Estimated by a model fitted to DFT

When a tetragonal InBi(102)/orthorhombic Ca$_{2}$Ge(001) stack is calculated with surrogate r²SCAN+rVV10 (remark: this method failed a lab check: work of separation), the work of separation is 1.07 J/m2.